Neural-network predictions:

[ML-DFT (r2SCAN)] Cu3SnSe2S2 (space group C2): G-modulus = 25.2 GPa
[ML-DFT (r2SCAN)] ScTa2N3(11-21) slab (space group P63/mcm): surface energy σ = 2.57 J/m^2
[ML-DFT (r2SCAN)] glassy Al-Hf-Ga-Zn-O (cation ratio Al:Hf:Ga:Zn = 42:26:19:13) (remark: a learned potential made the glass): total dielectric constant (electronic + ionic) = 12.4
[ML-r²SCAN+U] CsBe2TiF8 (space group P-1) (remark: without LO-TO splitting): highest optical phonon frequency at Γ = 895 cm⁻¹
[ML-HSE06 on a learned potential's paths] Zn2Cd3SeS4 (space group I-4m2), Cd migration by the vacancy mechanism, charge: 2, path: the easiest: migration energy ΔE_m = 0.93 eV
[ML-r²SCAN+rVV10] CsAl2SbTe2(110) slab (space group P-4m2): valence band maximum below the vacuum level = 4.54 eV
[ML-DFT (r2SCAN)] TbPaO4 (space group Pbcm) (remark: 4f levels left out): estimated E_gap = 3.11 eV
[an ML model of the study of a defect (r²SCAN, against HSE06's band edges)] Ca4MgO5 (space group C2/m), Na in an interstitial position (remark: further charges may be stable): defect formation energy E_f (E_F at midgap, most favorable chemical potentials) = 2.54 eV
[ML-DD-RSH-CAM] Na2Y6Al4CuAs8Pd3 (space group C2/c), Si-for-Al substitution (remark: further charges may be stable): trap level E_t − E_v (+/0) = 0.69 eV
[ML-r²SCAN with HSE06 band edges] Rh2P on ZnO(0001) (remark: this method failed a lab check): n-type barrier height = -0.32 eV
[ML-r²SCAN+rVV10] LaNiPdCu(111) slab (space group Pmma): work function φ = 3.36 eV
[ML-DFT (r2SCAN)] TiTc2C2 (space group R-3), (01-12) surface: surface energy σ = 2.18 J/m^2